Surrogate-model predictions

estimated HSE06 gives Cr atom at an interstitial site, q = +4 in rutile SnO2 a migration barrier of 1.23 eV.
estimated r2SCAN gives Fe_int(+4) in monoclinic ZrO2 an activation energy for migration of 2.82 eV.
surrogate r2SCAN predicts that O on interstitial sites in the +2 charge state in diamond has a long-range migration barrier of 4.25 eV.
surrogate r2SCAN predicts that Zr migration by the vacancy mechanism in SiC [F-43m] (3C, on Si's site, paired with a vacancy of Si, charge +4) has a migration barrier of 5.22 eV.